Values estimated by a neural network for real and hypothetical materials (not simulated directly):

K5Ce2F12 (C2/m) | ML-r2SCAN+U | current spin polarization: 99 %
CoAl2Se4 (P21/c) | ML-r2SCAN+rVV10 | net magnetic moment μ: 0.000 μB per atom